Estimates, from a fitted model

For each compound: ML-estimated Debye temperature [kelvins]; ML-estimated formation enthalpy [eV per atom]; ML-estimated thermal conductivity k [W/mK]
Ca4I2In4O15 | 371 -2.08 1.46
Er6NiTe2 | 188 -0.84 2.67
Yb6Nb4Al43 | 416 -0.29 14.1
CsGdS4 | 218 -1.47 1.10
Ga20SbRh4 | 292 -0.34 13.7
Br4CrO4Rb2 | 136 -1.38 0.78
Ag(GaSe)2 (I4/mmm, No. 139) | 207 -0.56 1.49
GaSb2 | 236 -0.14 4.43
La0.9Y0.1B6 | 734 -0.54 89
TbSb2 (P6/mmm) | 220 -0.88 9.8
Li0.3TaSTe | 182 -0.93 1.38
YbRu2Si2 (I4/mmm, No. 139) | 313 -0.82 17.5
CPd2Mg (Fm-3m, No. 225) | 260 -0.25 17.7
AlCo4Ru | 440 -0.19 16.8
La3Ta | 150 0.04 8.0
GdCu0.1Si1.9 | 383 -0.68 10.8
Ca3Co4O13 | 430 -1.64 4.61
BaZn3Pt | 193 -0.49 20.5
TiSiPd | 477 -0.86 7.3
Ba4SiB8S18 | 292 -1.14 1.51
Nb1.69Cr1.31 | 390 0.00 35.7
TbNi2CSe5 | 214 -0.65 1.68
RuSbS | 420 -0.47 10.4
Mg4PrFe | 298 -0.07 9.5